Formula, Space group, Method, Predicted electronic band gap [eV]
W₇Ag₁₆O₂₉, P1, ML-HSE06, 2.30
HfMgLi₂Se₄, P2/m, ML-HSE06+D3, 1.40